Calculated results with some random noise added

- wurtzite BeO [P63mc], O vacancy: approximate HSE (remark: some electrons of v_O(-4) may be the host's own; v_O(-4) has rearranged away from the named sites; v_O(-4) may not be converged; the host may rearrange around v_O(-4)) Ec − ε(2−/4−) 0.59 eV
- ordered Hf0.5Zr0.5O2 [Pc], Ta-for-Hf substitution (Ta_Hf), ordered arrangement of the alloy atoms: approximate HSE (remark: some electrons of Ta_Hf(-3) may be the host's own; some electrons of Ta_Hf(-4) may be the host's own) Ec − ε(3−/4−) 0.08 eV
- polar orthorhombic HfO2 [Pca2_1], Mg–Ta complex (Mg_Hf–Ta_Hf): approximate HSE (remark: the host may rearrange around Mg_Hf–Ta_Hf(+1)) Ec − ε(+/−) 4.96 eV
- InGaZnO4 [P2/m], Ga–N complex (Ga_Zn–N_O), ordered arrangement of the alloy atoms: approximate HSE (remark: Ga_Zn–N_O(+4) may not be converged) Ec − ε(4+/+) 2.51 eV
- BN [F-43m], C–H complex (C_B–H_i): approximate HSE Ec − ε(2+/+) 4.2 eV
- beta-Ga2O3 [C2/m], Zn–vacancy complex (Zn_Ga–v_Ga): approximate HSE (remark: Zn_Ga–v_Ga(+2) can rearrange into a lower defect; the host may rearrange around Zn_Ga–v_Ga(+2); Zn_Ga–v_Ga(+1) can rearrange into a lower defect; the host may rearrange around Zn_Ga–v_Ga(+1); Zn_Ga–v_Ga can rearrange into a lower defect) Ec − ε(2+/+) 3.87 eV
- zinc-blende Si0.5Ge0.5, C–vacancy complex (C_Si–v_Si), ordered arrangement of the alloy atoms: approximate HSE (remark: C_Si–v_Si(0) can rearrange into a lower defect; C_Si–v_Si can rearrange into a lower defect) Ec − ε(0/−) 0.59 eV
- hexagonal La2O3, Zr–O complex (Zr_La–O_i): approximate HSE Ec − ε(+/−) 3.02 eV
- bixbyite In2O3, Mo–Zn complex (Mo_In–Zn_In): approximate HSE Ec − ε(2+/+) 0.86 eV
- 4H-SiC, F–Ti complex (F_C–Ti_Si): approximate HSE Ec − ε(0/−) 0.34 eV
- C [Fd-3m], interstitial H atom (H_i): approximate HSE Ec − ε(+/0) 3.29 eV
- low quartz (SiO2), C–F complex (C_Si–F_i): approximate HSE (remark: some electrons of C_Si–F_i(-3) may be the host's own; C_Si–F_i(-3) may not be converged; C_Si–F_i can rearrange into a lower defect) Ec − ε(2−/3−) 0.52 eV